Formula, Symmetry, Theory, Result
Ba2Ca3Rh2, C2/m, ML-r²SCAN, mean acoustic wave velocity 1.84 km/s
triclinic Cs₂USb₂Se₆, P1̄, ML-r2SCAN+rVV10, energy separation to the next valence band of the same spin 0.098 eV